Estimates for ideal, clean interfaces

Within ML-r2SCAN+rVV10, Pbam Ru5Si3(110) on R-3m Bi(0001) is found to have a work of separation of 1.7 J/m².